At the ML-r2SCAN level, AgPt2S3 (silver platinum sulfide) [P42/mmc, tetragonal] shows a bulk modulus B_0 of 106 GPa.
According to ML-r2SCAN, sillenite-type Bi12O16(VO4) has a bulk modulus B_0 of 53 GPa.
According to ML-r2SCAN, Sc4TiBe2ZnRh7 [P4/mbm, tetragonal] has a bulk modulus B_0 of 169 GPa.
At the ML-r2SCAN level, Ti7ZnRe4Mo2 intermetallic [Pmm2, orthorhombic] shows a bulk modulus B_0 of 197 GPa.